Estimated by a model fitted to DFT

{"compound": "zircon-type ZrSiO₄(110) with a tetragonal TiAl(110) overlayer", "method": "estimated r2SCAN+rVV10", "remark": "this method failed a lab check: work of separation", "W_sep [J m⁻²]": 1.3}
{"compound": "cubic LaAlO₃(110) with a body-centered cubic Li(110) overlayer", "method": "estimated r2SCAN+rVV10", "remark": "this method failed a lab check: work of separation", "W_sep [J m⁻²]": 1.5}
{"compound": "cubic V₃Sn(100) with a cubic ZrN(100) overlayer", "method": "estimated r2SCAN+rVV10", "W_sep [J m⁻²]": 3}
{"compound": "α-Li₃N(101̄0) with a t-HfO₂(100) overlayer", "method": "estimated r2SCAN+rVV10", "W_sep [J m⁻²]": 1.8}
{"compound": "orthorhombic perovskite NdRhO₃(100) with a cubic YIr₂(100) overlayer", "method": "estimated r2SCAN+rVV10", "remark": "this method failed a lab check: work of separation", "W_sep [J m⁻²]": 3.7}
{"compound": "Zn(0001)/Ta-terminated Ta₂B(001)", "method": "estimated r2SCAN+rVV10", "remark": "this method has passed no lab check, and failed one on pairs that react", "W_sep [J m⁻²]": 3.1}
{"compound": "half-Heusler YPtSb(110) with a cubic LaRh₂(110) overlayer", "method": "estimated r2SCAN+rVV10", "remark": "this method failed a lab check: work of separation", "W_sep [J m⁻²]": 2.4}
{"compound": "trigonal CaSb₂O₆(101̄1) with an orthorhombic Al₂TiO₅(010) overlayer", "method": "estimated r2SCAN+rVV10", "W_sep [J m⁻²]": 1.1}
{"compound": "cubic MgS(100) with an orthorhombic ScSi(111) overlayer", "method": "estimated r2SCAN+rVV10", "remark": "this method failed a lab check: work of separation", "W_sep [J m⁻²]": 0.5}
{"compound": "I4/m Ta4N5(100) on P4/mmm CoPt(100)", "method": "estimated r2SCAN+rVV10", "W_sep [J m⁻²]": 3}
{"compound": "rhombohedral AlF₃(011̄2) with a hexagonal Zn(101̄0) overlayer", "method": "estimated r2SCAN+rVV10", "remark": "this method failed a lab check: work of separation", "W_sep [J m⁻²]": 0.4}
{"compound": "P6/mmm YB2(11-20) on Pm-3m LaPd3(100)", "method": "estimated r2SCAN+rVV10", "W_sep [J m⁻²]": 3.4}
{"compound": "tetragonal Nb₃Si(110) with a body-centered cubic W(110) overlayer", "method": "estimated r2SCAN+rVV10", "W_sep [J m⁻²]": 5.7}
{"compound": "cubic HfPdSn(100) with an orthorhombic Nb₂B₃(010) overlayer", "method": "estimated r2SCAN+rVV10", "remark": "this method failed a lab check: work of separation", "W_sep [J m⁻²]": 3.1}
{"compound": "Fd-3m LaNi2(100) on Pcca BiGaO3(100)", "method": "estimated r2SCAN+rVV10", "remark": "this method failed a lab check: work of separation", "W_sep [J m⁻²]": 2.4}
{"compound": "hexagonal V₂AlC(0001) with a trigonal Ta₂C(101̄0) overlayer", "method": "estimated r2SCAN+rVV10", "W_sep [J m⁻²]": 6.2}
{"compound": "CrSi2-type NbGe₂(0001) with a body-centered tetragonal Pa(110) overlayer", "method": "estimated r2SCAN+rVV10", "W_sep [J m⁻²]": 3.4}
{"compound": "3C-Ag(111) with a cubic PdCu₃(100) overlayer", "method": "estimated r2SCAN+rVV10", "W_sep [J m⁻²]": 2.9}
{"compound": "cubic LuNiSb(110) with a monoclinic BaBiO₃(010) overlayer", "method": "estimated r2SCAN+rVV10", "W_sep [J m⁻²]": 2.8}
{"compound": "Cmcm ZrSi2(001) on P63/mmc Ti3Al(10-10)", "method": "estimated r2SCAN+rVV10", "W_sep [J m⁻²]": 3.8}
{"compound": "orthorhombic LaAsTe(001) with a CsCl-type TiRe(111) overlayer", "method": "estimated r2SCAN+rVV10", "remark": "this method failed a lab check: work of separation", "W_sep [J m⁻²]": 2.8}
{"compound": "chalcopyrite MgGeAs₂(110) with a hexagonal PtSn(101̄0) overlayer", "method": "estimated r2SCAN+rVV10", "remark": "this method failed a lab check: work of separation", "W_sep [J m⁻²]": 1.5}
{"compound": "Pbcn W2C(101) on F-43m NiMnSb(111)", "method": "estimated r2SCAN+rVV10", "W_sep [J m⁻²]": 4.1}
{"compound": "Fm-3m CdF2(110) on Pnma Sb2S3(100)", "method": "estimated r2SCAN+rVV10", "W_sep [J m⁻²]": 0.5}
{"compound": "hexagonal NiSb(101̄0) with a body-centered cubic W(100) overlayer", "method": "estimated r2SCAN+rVV10", "W_sep [J m⁻²]": 3.3}
{"compound": "Fm-3m Ag(111) on R-3 Mo3Te4(10-11)", "method": "estimated r2SCAN+rVV10", "W_sep [J m⁻²]": 1.2}
{"compound": "Pm-3m Rb3AuO(110) on Pbca ZnAs(010)", "method": "estimated r2SCAN+rVV10", "W_sep [J m⁻²]": 0.5}
{"compound": "C2/m Pt3Si(110) on P-3m1 Ag2F(01-11)", "method": "estimated r2SCAN+rVV10", "W_sep [J m⁻²]": 2}
{"compound": "Fm-3m La(111) on P63mc ZnS(10-10)", "method": "estimated r2SCAN+rVV10", "remark": "this method failed a lab check: work of separation", "W_sep [J m⁻²]": 1.9}
{"compound": "orthorhombic Ag₃Sn(100) with a B2 NdCd(110) overlayer", "method": "estimated r2SCAN+rVV10", "W_sep [J m⁻²]": 1.9}
{"compound": "Fm-3m Ir(111) on P63/m Nb3Se4(10-10)", "method": "estimated r2SCAN+rVV10", "W_sep [J m⁻²]": 2.3}
{"compound": "trigonal Tm₂O₂S(0001) with a CsCl-type ErMg(100) overlayer", "method": "estimated r2SCAN+rVV10", "remark": "this method failed a lab check: work of separation", "W_sep [J m⁻²]": 2.4}